Neural-network predictions for possibly hypothetical materials:

| Formula | Space group | Functional | Estimated energy band gap [eV] |
|---|---|---|---|
| CaAgPaS4 | Imma | ML-r2SCAN+rVV10 | 1.4 |
| TiCrTc2 | Fm-3m | ML-r2SCAN | 0.0 |